All results below come from a machine-learned surrogate that estimates what the named method would give; none is a calculation or measurement. Some random noise has been added.

Question: For one Ti atom in an interstitial position directly beside Cl occupying one C site in C (Fd-3m), what is the association energy (energy released on pairing, with all species neutral) in estimated HSE06? Answer: 3.7 eV.
Using estimated r2SCAN+rVV10, we find that the work of separation for Ni(001) bonded to tetragonal zirconia-type HfO2(101) with 0.27 ML of Cl in between (remark: this method failed a lab check: a work of adhesion's change between two substrates) is about 0.25 J/m2.
The predicted binding energy for interstitial Co directly beside an interstitial Ag atom in Si (remark: all defects neutral), using estimated HSE06, is about 0.83 eV.
The entry for Al-ended 211 MAX-type Ti2AlN(0001) coated with TiAl(101), with 8.4e14 Mn atoms per square centimetre at the boundary (remark: not checked against measurements) records the estimated r2SCAN relaxed separation energy per unit area as 3.1 J/m².
